Approximate values from a learned model for real and hypothetical materials (not calculations).

ML-r2SCAN predicts that orthorhombic Na4OBr2 in Cmmm, no. 65 has a bulk modulus of 22.3 GPa.
ML-r2SCAN predicts that LiGeF5 in C2/c has a bulk modulus of 39.9 GPa.
ML-r2SCANh gives Ru3SeS5 in P212121 a formation energy from the elements of -0.69 eV atom⁻¹.
ML-r2SCAN+rVV10 with HSE06 band edges gives Ge on Sb's site in BaSb2F12 in P-1 (remark: further charges may be stable) an acceptor ionization energy (0/-1) of 3.61 eV.